# Predictions of a model fitted to DFT for materials that may not exist (not simulated directly)

ML-DFT-r2SCAN predicts that monoclinic Ir₈TaAs₂ [C2/m] has a stiffness coefficient c66 of 135.8 GPa.
ML-DFT-r2SCAN predicts that orthorhombic VRuCo [Fdd2] has a stiffness coefficient c66 of 98.8 GPa.